Estimates, from a fitted model

Columns: ML-estimated heat of formation [eV/atom]; ML-estimated average atomic volume [Å³ per atom]
PbS2 | -0.36, 23.6
Na3GdTl3I9Br6 | -1.03, 38.7
Bi2S0.9Te2.1 | -0.21, 31.7
SrBr | -1.88, 33.7
I4_1/amd NbN4 | -0.01, 10.94
Zn2SeH2Tl5 | 0.02, 22.8
EuFe3Cl11 | -1.39, 25.0
TaBr | -0.63, 24.0
Yb3Te4 | -1.56, 31.8
Al4Ge3 | -0.08, 20.2
VCl5 | -1.08, 26.2
Nd13H6S12 | -1.90, 20.2
LaSbO4 | -2.67, 14.29
H4In6O11 | -1.66, 10.54
Ni3MoO6 | -1.56, 10.37
GdO2 | -3.28, 13.23
TaAg4 | 0.18, 16.90
Ag1.99Te0.5O0.5 | -0.22, 18.72
CoAu2 | 0.09, 15.07
I4/mmm CrH2 | -0.05, 6.77
Na3SbH8O7 | -1.32, 10.35
Sr2Pr2TiO7 | -3.53, 14.46
Ho3SbS3 | -1.98, 25.2
ZrTi2Pd | -0.40, 17.82